To the reader: each result here is what a machine-learned model estimates the named functional would give, not a calculation or measurement. Some random noise has been added.

As for the W_i defect trapped by a single P2V defect in Ge, the sequential binding energy (energy with which the preformed neutral cluster holds one further neutral interstitial) with ML-HSE06 comes out at 3.75 eV.
The ML-r2SCAN+rVV10 prediction for the interfacial work of separation of an overlayer of Bi(0001) on Fe2P-type Pd2Si(0001) with 11.8 atoms of F per square nanometre at the buried interface (remark: this method has passed no lab check, and failed one on pairs that react) is about 0.5 J/m2.
Next is a film of Au(111) on NiGe(011) (MnP structure) with 2.8e14 N atoms per square centimetre at the interface (remark: not checked against measurements), where ML-r2SCAN puts the relaxed adhesion energy (work per area to split the interface, minimized over which surface keeps the impurity) at about 1.2 J/m².
With exchange and correlation described by ML-r2SCAN+rVV10, the relaxed work of separation (impurity left on the energetically preferred surface) for the Cr(110)/Co2Si-type Ni2Si(100) boundary decorated with 8.7 atoms of N per square nanometre (remark: this method has passed no lab check, and failed one on pairs that react) is 2.2 J/m2.
Here the interfacial segregation energy (energy at the preferred interface site, taking the semiconductor interior as zero) for the W_i defect in the interfacial region of IrSn (relaxed from COD 1522618)/Si(001) (remark: an idealized interface) is given by ML-r2SCAN as -2.21 eV.
If you need the work of adhesion (energy per area to part the interface into relaxed surfaces, leaving the impurity where the energy is lower) for orthorhombic perovskite-type NaTaO3(010) coated with Cu(111), with 5.6 C atoms per square nanometre at the boundary (remark: this method failed a lab check: a work of adhesion's change between two substrates), ML-r2SCAN+rVV10 gives about 0.50 J/m2.
Evaluating the binding energy (cost of moving the two defects far apart, all species neutral) for the nearest-neighbour pair of a substitutional S atom and a single Re atom replacing C in C (Fd-3m) with ML-HSE06 gives 4.6 eV.
With ML-r2SCAN+rVV10, the relaxed adhesion energy (work per area to split the interface, minimized over which surface keeps the impurity) for the NiAl(110)/Sc-ended ScB2(11-21) (aluminium diboride structure) interface after the addition of S at a coverage of 3/4 ML (remark: this method has passed no lab check, and failed one on pairs that react) is 2.8 J/m².
The segregation energy (negative when the best interface site is more stable than a site inside the semiconductor) that ML-r2SCAN assigns to an extra H atom between lattice sites at the interface that Ge(001) forms with Ti5Ge3 (remark: an idealized interface) is -1.5 eV.
The short answer is that the ML-r2SCAN interface segregation energy (referenced to the dopant inside the semiconductor, negative if the best interface site attracts it) for Sn occupying one Si site at the interface that SiGe(001) forms with La5Si3 (relaxed from COD 1531377) (remark: an idealized interface) is -0.5 eV.
